Values estimated by a neural network for real and hypothetical materials.

film of I4/mmm Ba₄As₂O(001) on F4̄3m AlAs(110), coincidence cell 2 / ML-r2SCAN+rVV10 (remark: this method failed a lab check) / work of separation W_sep: 0.6 J m⁻²
C2/c BeP2(110) on Cmc21 Bi2GeO5(100) / ML-r2SCAN+rVV10 (remark: this method failed a lab check) / work of separation W_sep: 1.8 J m⁻²
film of I4/mcm Co₂B(211) on Cmcm MgTi₂O₅(001) / ML-r2SCAN+rVV10 (remark: this method failed a lab check) / work of separation W_sep: 1.5 J m⁻²
film of P4₂/nmc Nb₄O₅(100) on P4/nmm BiOBr(001) / ML-r2SCAN+rVV10 (remark: this method failed a lab check) / work of separation W_sep: 0.9 J m⁻²
Fm-3m LiI(100) on Pmmn RuB2(100), fit 2 / ML-r2SCAN+rVV10 (remark: this method failed a lab check) / work of separation W_sep: 0.7 J m⁻²
film of P6/mmm TaB₂(101̄2) on P6₃/mmc WS₂(0001) / ML-r2SCAN+rVV10 (remark: this method failed a lab check) / work of separation W_sep: 1.3 J m⁻²
film of P4/mmm TiAl(110) on F4̄3m BP(111)A, coincidence cell 3 / ML-r2SCAN+rVV10 (remark: this method failed a lab check) / work of separation W_sep: 3.2 J m⁻²
film of P4₂/mnm GeO₂(100) on P6₃mc CdS(112̄0) / ML-r2SCAN+rVV10 (remark: this method failed a lab check) / work of separation W_sep: 0.4 J m⁻²